Estimated by a model fitted to DFT

monoclinic ZrO2, Si occupying one Zr site directly beside one Ni atom in place of a host Zr atom
functional: ML-estimated HSE06
binding energy (positive if they attract) (between neutral defects): 0.68 eV

rhombohedral LaAlO3 [R-3c], nearest-neighbor pair of Zn substituting for Al and Fe substituting for Al
functional: ML-HSE06
binding energy of the pair in charge state -2: -0.1 eV